Estimates, from a fitted model

For each compound: ML-estimated rigidity modulus [GPa]; ML-estimated melting point [kelvins]; ML-estimated total thermal conductivity [W/(m K)]
As5Be2Ga3Na2 29 1204 3.88
orthorhombic Ca2Cu3HoO7 (Pmmm, orthorhombic) 66 1613 5.9
AlC4GeZr6 110 2602 18.9
orthorhombic B3Ti2 (Cmcm, orthorhombic) 230 3007 75
Ba0.1La0.9B6 (Pm-3m) 130 2941 88
tetragonal BaGa2O7Sm2 (I4/mmm, tetragonal) 79 1870 2.87
BHf2Pb 64 2059 28.4
Nb0.96Ta0.04C0.964 200 3685 56
Ge0.9Sn0.1S2 14 1031 2.85
Gd0.49Y0.51Ni3 56 1601 16.3
CrH4O6S 27 767 2.46
scandium carbonate 33 1212 6.2
GeK4O13Sm6 43 1865 1.38
EuH18I3O9 7.3 538 1.67
Al2BaO7Pr2 100 1991 3.09
Ba0.25Sr0.75O 50 2393 2.74
MnV1.8Tc0.2O6 36 1200 3.30
O14S3Ta2 36 1050 4.55
Ba0.42Ni4Sb6.84Sn5.16 45 1029 18.7
Li3CaFeGeN4 62 1393 4.52
Zn0.92Sr0.08Se (F-43m) 26 1598 3.76
Be22Cr 140 1751 59
Zn0.58Co2.42O4 77 1849 8.8
Dy2S7Zr2 41 1789 1.06
CaH4O6Se 17 712 1.37
AlAu3C2 35 1099 13.7
Ni2ZnF6 45 1399 5.2
AlMoSi 120 1955 13.5
Co2Er6Sn 29 1274 1.22
Mg0.96Mn0.04O2H2 37 995 12.9
FeHfV 58 1756 11.2
GdRh3C0.65B0.35 71 1772 9.8